monoclinic Ba2Bi2O5 (100) on a cubic Li2Se (111) substrate
functional: ML-r²SCAN+rVV10
interfacial dipole shift: -0.3 eV

fcc Au (111) on a cubic Ca3BiN (100) substrate
functional: ML-r²SCAN+rVV10
interfacial dipole shift: 2.8 eV

cubic SrTl (110) on a trigonal CaMg2Sb2 (0001) substrate
functional: ML-r²SCAN+rVV10
interfacial dipole shift: -0.1 eV

tetragonal Ba3SiO5 (110) on a monoclinic Cu2SnS3 (010) substrate
functional: ML-r²SCAN+rVV10
interfacial dipole shift: -2.6 eV